# Predictions of a model fitted to DFT for materials that may not exist (not simulated directly)

Crystal & Space group & Functional & Compression modulus [GPa] \\
\hline
HgSc₂Se₄ & Fd-3m & ML-r2SCAN+rVV10 & 66 \\
SrGe₂SnSe₄ & C222₁ & ML-r2SCAN+rVV10 & 37.8 \\